Neural-network predictions for possibly hypothetical materials

We ran ML-DFT-r2SCAN on orthorhombic Si5Ga3 [Cmmm, no. 65] and found that its ρ(300 K) is 18.8 uOhm cm. We ran ML-r2SCAN+rVV10 on cubic Y2C3 (100)/cubic MgS (100) (remark: this method failed a lab check) and found that its ideal work of separation is 0.86 J/m2. We ran ML-r2SCAN+rVV10 on rhombohedral RuHg2Ca2 [R-3m, no. 166] and found that its enthalpy of formation is -0.26 eV per atom. When the (001) surface of CaAlSn2 [I4/mmm] is calculated with ML-DFT-r2SCAN, the work function is 4.09 eV. We ran an ML model of a dielectric-dependent hybrid+SOC on the β-(In0.25Ga0.75)2O3/β-Al0.5In0.25Ga1.25O3 heterojunction, strained to β-Al0.75Ga1.25O3 (010) (remark: this method failed a lab check) and found that its VBM of β-In0.5Ga1.5O3 relative to β-Al0.5In0.25Ga1.25O3 is -0.03 eV. When orthorhombic KPO2NH [Cmc21, no. 36] is calculated with ML-DFT-r2SCAN, the enthalpy of formation is -1.68 eV per atom. When triclinic Be3MgSi4Te8Cl8 [P-1, no. 2] is calculated with ML-DFT-HSE06, the estimated band gap Eg is 2.40 eV. When LaYMgSi2Rh5 [P4/mbm] is calculated with ML-DFT-r2SCAN, the enthalpy of formation is -0.93 eV per atom. We ran ML-r2SCAN with HSE06 band edges on Cl on the Te site in monoclinic FeK4Te3 [C2/c, no. 15] (remark: further charges may be stable) and found that its transition level ε(+/0) measured from the VBM is 1.53 eV. We ran ML-DFT-HSE06 on Sc-Ta-O glass (cation ratio Sc:Ta = 56:44) (remark: a learned potential made the glass) and found that its estimated gap with tail states is 4.86 eV. When orthorhombic Cr4AlSiS8 [Pmc21, no. 26] is calculated with ML-DFT-r2SCAN, the bulk modulus B0 is 74 GPa. We ran ML-RPBE on the (0001) surface of CoPd [R-3m] and found that its work function is 4.65 eV. When tetragonal RhAl16Cu7Ag8S32 [P-42m, no. 111] is calculated with ML-r2SCANh, the estimated band gap Eg is 1.57 eV. When the TaC (100)–WSSe monolayer (Se side down) interface is calculated with ML-r2SCAN+rVV10, the rigid work of separation is 0.54 J/m2. When the (001) face of tetragonal WHfZnO6 [P-421m, no. 113] is calculated with ML-DFT-r2SCAN, the ionization potential (IP) is 7.19 eV. We ran ML-DFT-r2SCAN on the interchange of one Ra atom and one Y atom in orthorhombic Y2RaO4 [Pnma, no. 62] (charge: 0) and found that its close anti-site pair energy is 2.20 eV. We ran ML-DFT-r2SCAN on InNb3O6 [P21] and found that its enthalpy of formation is -2.44 eV per atom. When Gd2Y7Ga7O24 [P1] is calculated with ML-DFT-r2SCAN, the total (electronic + ionic) dielectric constant is 20.9. We ran ML-DFT-r2SCAN on the (110) surface of Fe2Rh5Ge [P4/mmm] and found that its surface energy is 2.10 J/m2. We ran an ML model of the study of a defect (r2SCAN, against HSE06's band edges) on Na on the Ge site in monoclinic Ba5Ge2N6 [C2/c, no. 15] (remark: further charges may be stable) and found that its defect formation energy (DFE) with EF at the center of the band gap, under defect-favoring growth conditions is 2.58 eV. We ran ML-r2SCAN+U on triclinic Mn2GaPHPt2O13 [P-1, no. 2] and found that its me* is 3.6 m_e. We ran ML-r2SCAN+U+rVV10 on tetragonal CrCuF8 [I4/m, no. 87] and found that its estimated band gap Eg is 0.99 eV. When cubic CrPd3Se4 [P-43m, no. 215] is calculated with ML-DFT-r2SCAN, the unscreened plasma frequency is 2.62 eV. When monoclinic WNb2S2O14 [Cm, no. 8] is calculated with ML-r2SCAN+rVV10, the bulk modulus B0 is 66 GPa. We ran ML-r2SCAN+rVV10 on amorphous Cu37Mo28Ge19Co16 oxide (remark: a learned potential made the glass) and found that its modulus of elasticity in tension is 59 GPa. We ran ML-DFT-r2SCAN on monoclinic Gd2AsO5 [Cm, no. 8] and found that its bulk modulus B0 is 102 GPa. We ran ML-DFT-r2SCAN on monoclinic WTi4O11 [P21/m, no. 11] and found that its r2SCAN high-frequency relative permittivity is 5.97. We ran ML-r2SCAN+rVV10 with HSE06 band edges on Fm-3m Ca(100) on Pm-3m RbCaF3(110) (remark: this method failed a lab check) and found that its electron barrier height is 0.98 eV. We ran ML-DFT-r2SCAN on Zr3V deposited on amorphous HfO2 (remark: a learned potential made the glass) and found that its unrelaxed work of adhesion is 3.84 J/m2. When the NbC (100)–TiS3 monolayer interface is calculated with ML-r2SCAN+rVV10, the rigid work of separation is 0.84 J/m2. When the Re (0001)–ZrSe3 monolayer interface is calculated with ML-r2SCAN+rVV10, the rigid work of separation is 2.30 J/m2. We ran ML-r2SCAN with HSE06 band edges on Ti on the Sn site in tetragonal TiSnO4 [I41/a, no. 88] (in the growth regime where the defect forms most readily) (remark: further charges may be stable) and found that its energy of defect formation with the Fermi level at the gap centre is 0.28 eV.